# Machine-learning estimates (not simulated directly)

hexagonal Ba₂Pt₅P in P6̄, No. 174 was studied in ML-r2SCAN meta-GGA, where its bulk elastic modulus equals 108 GPa.